Machine-learning estimates, not calculations

1. Fe3O4 (100)/Ge (100) junction: ML-predicted r2SCAN+rVV10 (remark: this method failed a lab check: work of separation) work of separation (WoS) 1.5 J m⁻²